Estimates from a network trained on simulations for real and hypothetical materials:

## Sn₂Cu₄Se₂S₃ [P-3m1]
ML-r²SCAN+rVV10 results
bulk modulus K: 66 GPa